# Estimates from a network trained on simulations for materials that may not exist (not calculations)

We ran ML-r2SCAN+rVV10 on ScSbSe2 (space group #12) and found that its predicted band gap Eg is 0.00 eV.